Estimates for ideal, clean interfaces

aluminum fluoride (0001) [R-3c] on KLaTe2(01-12) [R-3m] was studied in ML-estimated r2SCAN+rVV10, where its work of separation equals 1.04 J/m².

Within ML-estimated r2SCAN+rVV10, iron trigallide (001) [P4_2/mnm] on platinum diarsenide (100) [Pa-3] is found to have a work of separation of 2.18 J/m².

MgAu(111) [Pm-3m] on sodium(100) [Im-3m] was studied in ML-estimated r2SCAN+rVV10, where its work of separation equals 1.36 J/m².

Within ML-estimated r2SCAN+rVV10, Pnma NiSi(001) on I4/mcm CoSn2(101) is found to have a work of separation of 2.02 J/m².

Within ML-estimated r2SCAN+rVV10, tungsten disilicide (001) [I4/mmm] on RbLuSe2(11-20) [R-3m] (remark: this method failed a lab check: work of separation) is found to have a work of separation of 0.92 J/m².

Within ML-estimated r2SCAN+rVV10, a nickel(001)/calcium oxide (001) (rock salt type) stack (remark: this method failed a lab check: a work of adhesion's change between two substrates) is found to have a work of separation of 1.25 J/m².

tantalum nitride (11-20) [P-62m] on TiAlN2(110) [P4/mmm] [rock salt (100)] was studied in ML-estimated r2SCAN+rVV10, where its work of separation equals 3.46 J/m².

Within ML-estimated r2SCAN+rVV10, thorium(110) [Fm-3m] on YCu5(0001) [P6/mmm] is found to have a work of separation of 2.56 J/m².